Ti$_{4}$Rh$_{2}$Pd$_{3}$ (C2/m, #12) / ML-r²SCAN / ρλ 18 ×10⁻¹⁶ Ω m²